{"formula": "K3Cu(SnN)4", "sg": "R3c, No. 161", "xc": "ML-DFT-r2SCAN", "maximum d_33 over all directions [pC/N]": 5.3}
{"formula": "Cu2GaBSe4", "sg": "I-4, No. 82", "xc": "ML-DFT-r2SCAN", "maximum d_33 over all directions [pC/N]": 0.7}
{"formula": "Ag2GaBO4", "sg": "Pc, No. 7", "xc": "ML-r2SCAN and HSE06", "maximum d_33 over all directions [pC/N]": 7.0}
{"formula": "HoAgTe2", "sg": "P-421m, No. 113", "xc": "ML-r2SCAN+rVV10 and r2SCAN", "maximum d_33 over all directions [pC/N]": 4.9}
{"formula": "AsOF", "sg": "P21, No. 4", "xc": "ML-r2SCAN+rVV10 and r2SCAN", "maximum d_33 over all directions [pC/N]": 19.4}
{"formula": "Mn3VTe2S2", "sg": "Cmm2, No. 35", "xc": "ML-DFT-r2SCAN", "maximum d_33 over all directions [pC/N]": 5.6}
{"formula": "SrTa2N4", "sg": "Cc, No. 9", "xc": "ML-DFT-r2SCAN", "maximum d_33 over all directions [pC/N]": 52.3}
{"formula": "RbSr(CO3)Br", "sg": "P-6m2, No. 187", "xc": "ML-DFT-r2SCAN", "maximum d_33 over all directions [pC/N]": 1.2}
{"formula": "NaLi2Sc3P6S21", "sg": "P21", "xc": "ML-DFT-r2SCAN", "maximum d_33 over all directions [pC/N]": 4.9}
{"formula": "TaBO4", "sg": "P3121, No. 152", "xc": "ML-DFT-r2SCAN", "maximum d_33 over all directions [pC/N]": 4.1}
{"formula": "CdAl2Se4", "sg": "I-4, No. 82", "xc": "ML-r2SCAN+rVV10 and r2SCAN", "maximum d_33 over all directions [pC/N]": 4.2}
{"formula": "Mg2MnSe3", "sg": "Cc", "xc": "ML-r2SCAN and PBEsol+U", "maximum d_33 over all directions [pC/N]": 4.9}
{"formula": "HgZn2Te2S", "sg": "Cmc21", "xc": "ML-r2SCAN+rVV10 and r2SCAN", "maximum d_33 over all directions [pC/N]": 2.6}
{"formula": "Dy3Bi5O12", "sg": "I-43m, No. 217", "xc": "ML-r2SCAN and HSE06", "maximum d_33 over all directions [pC/N]": 2.9}
{"formula": "BeSe", "sg": "P3221, No. 154", "xc": "ML-r2SCAN+rVV10 and r2SCAN", "maximum d_33 over all directions [pC/N]": 2.1}
{"formula": "GdFe3(YO3)4", "sg": "R32", "xc": "ML-r2SCAN+U and HSE06", "maximum d_33 over all directions [pC/N]": 4.0}
{"formula": "KHSeO4", "sg": "P1, No. 1", "xc": "ML-DFT-r2SCAN", "maximum d_33 over all directions [pC/N]": 8.4}
{"formula": "CaAl2SiS6", "sg": "P1, No. 1", "xc": "ML-DFT-r2SCAN", "maximum d_33 over all directions [pC/N]": 16.1}
{"formula": "MgGa2S4", "sg": "I-4, No. 82", "xc": "ML-r2SCAN+rVV10 and r2SCAN", "maximum d_33 over all directions [pC/N]": 4.0}
{"formula": "NH4CdPO4", "sg": "Pna21, No. 33", "xc": "ML-DFT-r2SCAN", "maximum d_33 over all directions [pC/N]": 7.4}
{"formula": "MgCd2Se3", "sg": "Cc, No. 9", "xc": "ML-DFT-r2SCAN", "maximum d_33 over all directions [pC/N]": 5.8}
{"formula": "SrC2O2N2", "sg": "Cc, No. 9", "xc": "ML-DFT-r2SCAN", "maximum d_33 over all directions [pC/N]": 6.1}
{"formula": "Ba2NiTiO6", "sg": "P-42m", "xc": "ML-r2SCAN+U and HSE06", "maximum d_33 over all directions [pC/N]": 7.3}
{"formula": "ScBi2B3Pb3S12", "sg": "P21", "xc": "ML-r2SCAN+rVV10 and r2SCAN", "maximum d_33 over all directions [pC/N]": 8.9}